1. tetragonal Li₂TiGeO₅ (space group P4/nmm): ML-r2SCAN effective mass of electrons 3 m0